ML-r2SCAN+rVV10 gives C₁₃H₁₁Se₃MgS in P1̄ a hole mass of 4.9 m_e.